At the ML-HSE06 + spin-orbit coupling level, the junction between GaSb0.5625As0.4375 and Hg0.3125Zn0.6875S0.5Se0.125Te0.375 on AlAs0.55Sb0.45(001) (remark: this method failed a lab check) shows a valence band step from Hg0.3125Zn0.6875S0.5Se0.125Te0.375 to GaAs0.4375Sb0.5625 of 0.75 eV.